Crystal, Space group, Case, Functional, Position of filled surface states above the valence band edge [eV]
NaLi2SbO4, "Aem2, No. 39", (110)-oriented surface, ML-DFT (r2SCAN), 0.40
Sr3Gd4O9, "R32, No. 155", (10-11)-oriented surface, ML-DFT (r2SCAN), 0.28
SrCaMg4N4, "C2/c, No. 15", (10-1)-oriented surface, ML-DFT (r2SCAN), 0.19
SrLuCuSe3, Cmcm, (010) surface, ML-DFT (r2SCAN), 0.19